Machine-learning estimates, not calculations

[ML-predicted r2SCAN+rVV10] Pm-3m PrMg(100) on Pm-3m PrHg(110): work of interfacial separation = 1.9 J/m2
[ML-predicted r2SCAN+rVV10] Fm-3m Ca(100) covered by Pm-3m Ni3Si(100): work of interfacial separation = 2.6 J/m2